Estimated by a model fitted to DFT

compound  method  remark  work of separation [J/m²]
Ag2BaS2(0001) on a Th3N4(0001) substrate  ML-estimated r²SCAN+rVV10  -  0.91
Pcca BiGaO3(001) on Pnma BeAl2O4(101)  ML-estimated r²SCAN+rVV10  -  2
Fm-3m Rh(110) on P-43m Cu3TaSe4(100)  ML-estimated r²SCAN+rVV10  this method failed a lab check: work of separation  1.87
Ti2AlN(0001) on a Be2C(111) substrate  ML-estimated r²SCAN+rVV10  this method failed a lab check: work of separation  4.09
Al(100) on a VRh3(100) substrate  ML-estimated r²SCAN+rVV10  -  5.23
Zr5Al3C(10-10) on a ZnAl2O4(110) substrate  ML-estimated r²SCAN+rVV10  this method failed a lab check: work of separation  2.24
Cu3Au(111) in contact with SiO2(0001) (quartz type)  ML-estimated r²SCAN+rVV10  this method failed a lab check: a work of adhesion's change between two substrates  0.45
CuAu(101) on LaInO3(001) (orthorhombic perovskite structure)  ML-estimated r²SCAN+rVV10  this method failed a lab check: a work of adhesion's change between two substrates  1.12
Au(110) on a tetragonal MoO2(100) substrate  ML-estimated r²SCAN+rVV10  -  0.74
W(110) on PbWO4(001) (scheelite structure)  ML-estimated r²SCAN+rVV10  this method failed a lab check: a work of adhesion's change between two substrates  1.4
Nb2O5(100) on a CaMg2N2(0001) substrate  ML-estimated r²SCAN+rVV10  -  1.11
CoSi2(111) on a PdSb2(100) substrate  ML-estimated r²SCAN+rVV10  -  1.57
Zr(10-11) on a FeP2(101) substrate  ML-estimated r²SCAN+rVV10  this method failed a lab check: work of separation  4.66
NbRh3(110) on a PrScO3(100) substrate  ML-estimated r²SCAN+rVV10  this method failed a lab check: work of separation  2.37
Ti4O5(101) on a GaP(111)A substrate  ML-estimated r²SCAN+rVV10  this method failed a lab check: work of separation  2.67
Ta(100) on a Zr5Te4(100) substrate  ML-estimated r²SCAN+rVV10  -  1.84
Ni2Ge(100) on a TaO2(110) substrate  ML-estimated r²SCAN+rVV10  -  1.55
NaI(100) on a Ca4Al6O13(100) substrate  ML-estimated r²SCAN+rVV10  -  0.61
AlB2-type YSi2(10-10) on a RbO(013) substrate  ML-estimated r²SCAN+rVV10  this method failed a lab check: work of separation  0.32
Ag2BaSnS4(001) on a K2PtCl4(001) substrate  ML-estimated r²SCAN+rVV10  -  0.23
P4/mbm Ta3B2(110) on Cmcm SrSn(010)  ML-estimated r²SCAN+rVV10  -  1.9
TiTc(100) on a Mg2Si(110) substrate  ML-estimated r²SCAN+rVV10  this method failed a lab check: work of separation  3.39
Ru(0001) on a Fe3Al2Si4(010) substrate  ML-estimated r²SCAN+rVV10  -  4.27
Ti(10-11) on a Mo3Te4(01-12) substrate  ML-estimated r²SCAN+rVV10  -  2.12
Ni3P(110) on a SnF3(110) substrate  ML-estimated r²SCAN+rVV10  this method failed a lab check: work of separation  0.7
CuAl(001) on a ZnTe(100) substrate  ML-estimated r²SCAN+rVV10  this method failed a lab check: work of separation  1.27
Cmcm ScGe2(010) on P21/c Pd7Se2(001)  ML-estimated r²SCAN+rVV10  -  3.28
Ti(0001) in contact with TiSi2(001) (C54 type)  ML-estimated r²SCAN+rVV10  this method has passed no lab check, and failed one on pairs that react  4.15
P6/mmm YSi2(11-20) on Pm-3m RuAl(110)  ML-estimated r²SCAN+rVV10  -  3.42
hexagonal La(0001) on a NbP(001) substrate  ML-estimated r²SCAN+rVV10  -  3.16
PdAs2(111) on a TaB2(10-11) substrate  ML-estimated r²SCAN+rVV10  -  2.16
Re(0001) in contact with fluorite-structured CeO2(111)  ML-estimated r²SCAN+rVV10  this method failed a lab check: a work of adhesion's change between two substrates  2.22